Estimates for ideal, clean interfaces

{"formula": "P-3m1 Zr5Te6(10-10)/I4/mcm BaTe2(101) stack", "xc": "estimated r2SCAN+rVV10", "remark": "this method failed a lab check: work of separation", "ideal work of separation [J/m2]": 1.15}
{"formula": "Pb(111) on a VN(110) (rock salt type) substrate", "xc": "estimated r2SCAN+rVV10", "remark": "this method has passed no lab check, and failed one on pairs that react", "ideal work of separation [J/m2]": 1.52}